Estimates for ideal, clean interfaces

the TiSi(001)/CsHgF3(110) interface was studied in ML-r²SCAN+rVV10 (remark: this method failed a lab check: work of separation), where its work of separation equals 2.31 J/m². the Hf2Ge(112)/Zr2Ni(110) interface was studied in ML-r²SCAN+rVV10, where its work of separation equals 4.21 J/m². Within ML-r²SCAN+rVV10, the Cu3Al(021)/Ge(111) interface (remark: this method failed a lab check: work of separation) is found to have a work of separation of 2.07 J/m². the YCrO3(100)/Rb2TeCl6(110) interface was studied in ML-r²SCAN+rVV10, where its work of separation equals 0.6 J/m². the BeSe(111)A/Er2O2Se(0001) interface was studied in ML-r²SCAN+rVV10, where its work of separation equals 1.57 J/m². the TmTl(100)/Ti3O(0001) interface was studied in ML-r²SCAN+rVV10, where its work of separation equals 3.35 J/m². Within ML-r²SCAN+rVV10, a film of Cu3Au(111) on PbF2(111) (remark: this method failed a lab check: a work of adhesion's change between two substrates) is found to have a work of separation of 0.78 J/m². P4/nmm HfSiS(001) on P21/c ZnAs2(100) was studied in ML-r²SCAN+rVV10 (remark: this method failed a lab check: work of separation), where its work of separation equals 0.31 J/m². the B13C2(0001)/Pt(110) interface was studied in ML-r²SCAN+rVV10, where its work of separation equals 4.54 J/m². Within ML-r²SCAN+rVV10, P6/mmm TiB2(10-11) on P-31c Ti3O(0001) is found to have a work of separation of 4.72 J/m². the ScSe(100)/Ba2OTe(001) interface was studied in ML-r²SCAN+rVV10 (remark: this method failed a lab check: work of separation), where its work of separation equals 0.29 J/m². the Ta(110)/InGaN2(100) [wurtzite (11-20)] interface was studied in ML-r²SCAN+rVV10 (remark: this method failed a lab check: work of separation), where its work of separation equals 3.54 J/m². CuAu(101) on CoSi2(111) (fluorite structure) was studied in ML-r²SCAN+rVV10 (remark: this method has passed no lab check, and failed one on pairs that react), where its work of separation equals 2.84 J/m². Within ML-r²SCAN+rVV10, a film of Pt3Sn(111) on YTaO4(010) (remark: this method failed a lab check: a work of adhesion's change between two substrates) is found to have a work of separation of 0.66 J/m². the NbAu2(10-11)/K3Bi(10-10) interface was studied in ML-r²SCAN+rVV10 (remark: this method failed a lab check: work of separation), where its work of separation equals 1.08 J/m². the Sc5Ge3(0001)/Si(111) interface was studied in ML-r²SCAN+rVV10 (remark: this method failed a lab check: work of separation), where its work of separation equals 2.87 J/m².